Machine-learning estimates, not calculations

## hexagonal YbSi2(10-11) deposited on hexagonal MgB2(10-11)
surrogate r²SCAN+rVV10 results
work of separation: 1.82 J/m²

## orthorhombic Mo2C(101) deposited on cubic RuAl(111)
surrogate r²SCAN+rVV10 results
work of separation: 5.21 J/m²

## Re(0001)/V-ended V3Si(111)
surrogate r²SCAN+rVV10 results
remark: this method has passed no lab check, and failed one on pairs that react
work of separation: 5.16 J/m²

## cubic ThN(100) deposited on hexagonal LiPd(10-11)
surrogate r²SCAN+rVV10 results
work of separation: 2.08 J/m²

## rhombohedral PdCoO2(01-12) deposited on cubic Ag(100)
surrogate r²SCAN+rVV10 results
work of separation: 1.64 J/m²

## cubic LaZn(110) deposited on cubic VRh3(100)
surrogate r²SCAN+rVV10 results
work of separation: 3.8 J/m²

## cubic YMg(100) deposited on orthorhombic Sr2In2O5(100)
surrogate r²SCAN+rVV10 results
remark: this method failed a lab check: work of separation
work of separation: 4.37 J/m²

## CuAu(101) on W2B(101) (CuAl2 structure)
surrogate r²SCAN+rVV10 results
remark: this method has passed no lab check, and failed one on pairs that react
work of separation: 3.55 J/m²